# Surrogate-model predictions for possibly hypothetical materials

With ML-r2SCAN+rVV10 with HSE06 band edges, we obtain for a cubic TmMg(110) contact to cubic CaF2(111) (remark: this method failed a lab check; 4f levels left out) a barrier height ΦBn of 1.89 eV.
With ML-hybrid DFT (HSE06), we obtain for interstitial As in K2As2P (Fmmm) (remark: further charges may be stable) a (0/+1) defect level above the top of the valence band of 0.26 eV.